compound & space group & case & method & remark & (−/0) level relative to the valence band maximum [eV] \\
\hline
Al2Ge2O7 & C2/c & Be on Al's site & ML-r2SCAN with HSE06 band edges & further charges may be stable & 1.93 \\
CrTaO4 & Pna2_1 & Ta_i & ML-DD-RSH-CAM & further charges may be stable & 4.45 \\
Al2CS & P-4m2 & V on Al's site & ML-HSE & further charges may be stable & 1.66 \\
AlCu2BS4 & I-4 & V_Cu & ML-r2SCAN with HSE06 band edges & further charges may be stable & 0.22 \\
Be2GeSiP4 & I-4 & Al on Si's site & ML-r2SCAN with HSE06 band edges & further charges may be stable & 0.05 \\
AgTbBaS3 & C2/m & N_S & ML-r2SCAN+rVV10 with HSE06 band edges & further charges may be stable; 4f levels left out & 0.14 \\
Mn6Ba2S7O & Pc & K_Ba & ML-r2SCAN+rVV10 with HSE06 band edges & further charges may be stable & 0.50 \\
NbCs3Se4 & Pnma & Nb_Cs & ML-HSE & further charges may be stable & 2.56 \\
ScTaO4 & P2/c & interstitial Sc & ML-HSE & further charges may be stable & 5.21 \\
TaAg3S4 & P-43m & Co_Ta & ML-r2SCAN+rVV10 with HSE06 band edges & further charges may be stable & 0.88 \\
Rb2S2 & P-62m & As_S & ML-HSE & further charges may be stable & 2.08 \\
TaLi7O6 & R3 & Pr_Li & ML-HSE & further charges may be stable; 4f levels left out & 5.41 \\
TiCrNiS4 & Cm & N_S & ML-HSE & further charges may be stable & 0.04 \\
NbLaBa2O6 & P2_1/c & K_Ba & ML-r2SCAN with HSE06 band edges & further charges may be stable & 0.91 \\
Hf2RhIrAs2 & Pm & Si on As's site & ML-r2SCAN with HSE06 band edges & further charges may be stable & 0.00 \\
Ba3BO3As & P6_3/mmc & Si_B & ML-HSE & further charges may be stable & 1.10 \\